Estimates, from a fitted model

Columns: ML-estimated elastic constant c11 [GPa]; ML-estimated thermal conductivity k [W/(m K)]; ML-estimated bulk modulus B [GPa]
tetragonal Cu2NiCo2As2O2 [I4/mmm]: 197 8.4 114
Ni2.584Cu0.456Al0.88Ta0.08: 245 35.3 176
CsZnCl3: 24.7 0.61 13.7
Cs5Sb8P: 25.5 0.55 13.8
CsNiC3Br15: 17.4 0.71 9.5
Sr2.43Ca0.1176Al1.98Fe0.47Cu0.0024Si3O12: 208 3.04 129
Hf0.98Pr0.02C0.94: 496 33.3 241
hexagonal Pr4Te3NCl3 [P63mc]: 84 0.91 49.7